None of the values below was calculated or measured; each is a machine-learned estimate of what the named method would yield. Some random noise has been added.

Turning to Sb(0001) on MnP-type NiSi(011) with 1.1e15 B atoms per square centimetre between them (remark: this method has passed no lab check, and failed one on pairs that react), the ML-predicted r2SCAN+rVV10 relaxed film-substrate work of separation amounts to about 0.50 J/m².
According to ML-predicted r2SCAN+rVV10, the relaxed work of adhesion for the CuZn(110)/Ni2Si(210) (Co2Si structure) junction incorporating 7.3e14 atoms/cm² of N (remark: this method has passed no lab check, and failed one on pairs that react) equals 2.4 J/m2.
In the case of an interface between TiCu2Al (relaxed from COD 1541231) and Si(111) containing Mg on the Si sublattice (remark: an idealized interface), the best-site segregation energy (interface minus semiconductor interior) from ML-predicted r2SCAN is -2.8 eV.
With the ML-predicted r2SCAN functional, the interfacial work of separation for TiN(001)/rock salt-type TaN(001) with an amount of O equivalent to 0.56 ML between film and substrate (remark: not checked against measurements) works out to 1.13 J/m2.
With the ML-predicted HSE06 functional, the pair binding energy (energy of the isolated neutral defects minus that of the neutral pair) for rock-salt MgO containing an interstitial Cr atom and interstitial Al as nearest neighbours works out to 3.46 eV.
Question: For the nearest-neighbour pair of substitutional Sn on the Ti site and interstitial Zn in SrTiO3 (I4/mcm), what is the pair binding strength (energy by which the neutral pair lies below its separate neutral constituents) in ML-predicted HSE06? Answer: 0.52 eV.
Using ML-predicted r2SCAN+rVV10, we find that the relaxed separation work for Sn(100)/W-ended W2B(001) (CuAl2 structure) with B impurities at 6.5e14 cm⁻² between film and substrate (remark: this method has passed no lab check, and failed one on pairs that react) is 2.2 J/m².
Note that the ML-predicted r2SCAN relaxed separation work for Tl(0001) bonded to MgF2(101) (rutile structure) with 1.1e15 atoms/cm² of Mn in between (remark: not checked against measurements) is about 0.0 J/m².
Modelling the V3Si/Ge(110) interface with the In-on-Ge substitution (remark: an idealized interface) with ML-predicted r2SCAN, one finds that the segregation energy (energy change on moving the dopant from inside the semiconductor to its most stable interface site) is -1.1 eV.
ML-predicted r2SCAN predicts the interfacial work of separation (both surfaces relaxed, impurity retained by the one that binds it more strongly) for the Co(0001)/TiN(110) (rock salt structure) interface after the addition of an amount of O equivalent to 1/3 ML (remark: not checked against measurements) to be 1.4 J/m2.
Next is amorphous Mg0.8Al0.2O1.1 on Si(001) with the Al-on-Si substitution at the interface (remark: an idealized interface; a learned potential made the glass), where ML-predicted r2SCAN puts the interfacial segregation energy (energy at the preferred interface site, taking the semiconductor interior as zero) at -1.0 eV.
Within ML-predicted r2SCAN, the relaxed work of separation for HfO2(001) (baddeleyite structure) coated with Ni(001), with 0.56 ML of Ti at the boundary (remark: not checked against measurements) comes to 3.0 J/m2.
